Formula	Symmetry	System	Theory	Remark	Result
melt-quenched amorphous W₈₂Si₁₈	-	-	ML-r2SCAN meta-GGA	a learned potential made the glass	energy of formation 0.26 eV per atom
lithium tantalum oxide Li₇TaO₆	R3, #146	W incorporated on the Ta sublattice	ML-r2SCAN with HSE06 band edges	further charges may be stable	(0/-1) thermodynamic transition level above the valence band edge 4.76 eV
ScB2 on GaSb(110)	-	-	ML-r2SCAN meta-GGA	-	specific interfacial energy 1.16 J/m^2
magnesium tungsten oxide Mg₂WO₅	C2/c, #15	neutral missing O atom, O-rich	ML-r2SCAN meta-GGA	-	energy of formation 5.40 eV